Machine-learning estimates, not calculations

Q: What does estimated HSE06 give for an In dopant on a Hf site complexed with Cr in an interstitial position (In_Hf–Cr_i) in monoclinic HfO2 (No. 14) (remark: shallow levels aren't counted)?
A: The transition level above valence band (+1/0) is 3.07 eV.

Task: estimate the surrogate HSE06 result for an Ag dopant on a Ga site complexed with a vacant Ga site (AgGa–VGa) in β-Ga2O3 (No. 12) (remark: shallow levels aren't counted).
Answer: transition level above valence band (+1/0) 1.55 eV

Task: estimate the ML-HSE06 result for a C dopant on a Si site complexed with Fe in an interstitial position (C_Si–Fe_i) in quartz (SiO2) (No. 154) (remark: shallow levels aren't counted).
Answer: transition level above valence band (+1/0) 4.32 eV

Q: What does ML-HSE06 give for O on N's site next to interstitial K in BN (F-43m) (remark: shallow levels aren't counted)?
A: The transition level above valence band (+2/+1) is 3.94 eV.

Task: estimate the ML-estimated HSE06 result for a Ni dopant on a Ti site complexed with a Si dopant on a Ti site (NiTi–SiTi) in anatase (TiO2) (remark: shallow levels aren't counted).
Answer: transition level above valence band (+1/0) 0.8 eV

Task: estimate the ML-estimated HSE06 result for an As dopant on a Ga site complexed with a Cu dopant on a Ga site (AsGa–CuGa) in GaSb (remark: shallow levels aren't counted).
Answer: transition level above valence band (0/-1) 0.67 eV

Task: estimate the ML-estimated HSE06 result for a Hf dopant on a W site complexed with a Mn dopant on a W site (HfW–MnW) in tungstenite (WS2) (No. 194) (remark: shallow levels aren't counted).
Answer: transition level above valence band (-1/-2) 1.32 eV

Q: What does estimated HSE06 give for N at a substitutional site complexed with a native Si interstitial (N_Si–Si_i) in Si (remark: shallow levels aren't counted)?
A: The transition level above valence band (+1/-1) is 0.66 eV.